Estimated by a model fitted to DFT

Crystal  Functional  Remark  Work of separation per unit area [J/m2]
tetragonal SrGa4(103)/tetragonal SrHBr(001) interface  estimated r2SCAN+rVV10  this method failed a lab check: work of separation  0.3